NaSbS2 (C2/c), interstitial Cu, in the growth that favours it most; ML-r²SCAN with HSE06 band edges (remark: further charges may be stable); defect formation energy at mid-gap: 0.98 eV
ScSn (Pm-3m); ML-PBEsol; estimated band gap: 0.00 eV
Au2Ca2Ge15(01-12) surface (R-3m); ML-r2SCAN; WF: 4.28 eV
AlxGa1−xAs (x = 0.8125)/Al0.1875Ga0.8125As0.75P0.25 heterostructure, (001) orientation, at the in-plane lattice constant of GaAs; ML-HSE06 + spin-orbit coupling (remark: this method failed a lab check); valence band offset ΔEv (positive if lower in the second layer): -0.29 eV
β-(AlxGa1−x)2O3 (x = 0.125)/β-Al0.75In0.5Ga0.75O3 heterostructure, (010) orientation, at the in-plane lattice constant of β-Al0.5Ga1.5O3; an ML model of a dielectric-dependent hybrid + spin-orbit coupling (remark: this method failed a lab check); conduction band offset ΔEc (positive if lower in the first layer): -0.36 eV
a-Ca0.5La0.5O1.07P0.12/4H-SiC insulator-semiconductor interface; ML-r²SCAN with hybrid band edges (remark: a learned potential made the glass; this method failed a lab check); electron injection barrier: -0.29 eV
amorphous SiO2/HfO2 with an oxide layer of 75% Al and 25% Ba; ML-r2SCAN (remark: a learned potential made the glass; this method failed a lab check; the HfO2 is largely crystalline); shift in threshold voltage: -0.402 V
LaAlxLu1−xO3 (x = 0.25)/PbTiO3 heterostructure, (001) orientation, at the in-plane lattice constant of KNbO3; an ML model of a dielectric-dependent hybrid + spin-orbit coupling (remark: this method failed a lab check); valence band offset ΔEv (positive if lower in the second layer): -0.64 eV
Cu2AgF4 (C2/c); ML-r2SCAN; estimated band gap: 0.00 eV
GaNi6Co (P-6m2), (Ga_Ni + Ni_Ga) defect complex, charge: 0; ML-r2SCAN; close anti-site pair energy: 0.29 eV
NdScO3(100)/InPO4(010); ML-r²SCAN+rVV10 (remark: this method failed a lab check); work of separation: 1.67 J/m^2
Yb4OF6 (P6_3mc); ML-HSE06; high-frequency dielectric constant ε∞: 3.21
CuNi2Y6(0001) surface (P-62m); ML-r2SCAN; surface energy per unit area: 1.10 J/m^2
Ca0.5Pb0.5TiO3/BaGeO3 on Ba0.5Sr0.5TiO3(001); an ML model of a dielectric-dependent hybrid + spin-orbit coupling (remark: this method failed a lab check); valence band offset ΔEv (positive if lower in the second layer): 1.17 eV
glassy Te-Si-O (cation ratio Te:Si = 88:12); ML-r2SCAN (remark: a learned potential made the glass); static relative permittivity: 20.2
ordered Mg0.5Zn0.5Ga2 (C2/m); ML-r2SCAN; Drude plasma energy ħΩ_p: 7.97 eV